# ML estimates (not first-principles results)

Within ML-RPBE, the (11-20) surface of Rh4In3Bi (P3m1) is found to have a DFT (RPBE) adsorption energy for O* of 0.97 eV.
Within ML-RPBE, monoclinic SnVS3 (001) (No. 14) is found to have a DFT (RPBE) adsorption energy for N* of 1.58 eV.
rhombohedral Mn3MoO6 (01-15) (No. 148) was studied in ML-BEEF-vdW, on RPBE's structures, where its E_ads(H) from BEEF-vdW equals -0.22 eV.
tetragonal Sr2CdBi4 (112) (No. 115) was studied in ML-r²SCAN, where its CO adsorption energy (r2SCAN) equals -0.48 eV.
Within an ML model of the study of adsorption in HSE06 (starting from r2SCAN's structures), cubic ordered CoZr0.5Ti0.5 (110) (No. 225) is found to have a ΔE_ads(H2O) at the HSE06 level of -0.88 eV.
Within an ML model of the study of adsorption in HSE06 (starting from r2SCAN's structures), orthorhombic YNiIr2 (021) (No. 63) is found to have a ΔE_ads(CO) at the HSE06 level of -2.66 eV.
monoclinic ZnNiOs3O8 (111) (No. 5) was studied in ML-RPBE, where its DFT (RPBE) adsorption energy for N* equals 0.34 eV.
tetragonal Nb2MnPd (101) (No. 123) was studied in ML-RPBE, where its RPBE-calculated adsorption energy E_ads for CH3 equals 0.20 eV.
orthorhombic Ag3Sn (001) (No. 59) was studied in ML-BEEF-vdW, on RPBE's structures, where its E_ads(S) from BEEF-vdW equals -0.33 eV.
tetragonal CuInGa5 (111) (No. 123) was studied in ML-RPBE, where its DFT (RPBE) adsorption energy for C* equals 3.74 eV.
monoclinic Ti6V2O (310) (No. 12) was studied in an ML model of the study of adsorption in HSE06+D4 (starting from r2SCAN's structures), where its HSE06-D4 adsorption energy of CO equals -3.88 eV.
Within an ML model of the study of adsorption in HSE06+D4 (starting from r2SCAN's structures), cubic Ir (111) (No. 225) is found to have a H adsorption energy (HSE06+D4) of -0.68 eV.
Within an ML model of the study of adsorption in HSE06 (starting from r2SCAN's structures), orthorhombic BaNdAgTe3 (001) (No. 62) is found to have a DFT-HSE06 adsorption energy of atomic fluorine of -0.10 eV.
trigonal Au2Zn7 (12-32) (No. 164) was studied in ML-RPBE, where its DFT (RPBE) adsorption energy for O* equals 0.33 eV.
Within an ML model of the study of adsorption in HSE06 (starting from r2SCAN's structures), the (01-12) surface of ZnTiO3 (R-3) is found to have a ΔE_ads(OH) at the HSE06 level of 1.70 eV.
Within ML-RPBE, monoclinic Ba2CrS4 (102) (No. 11) is found to have a DFT (RPBE) adsorption energy for S* of 0.27 eV.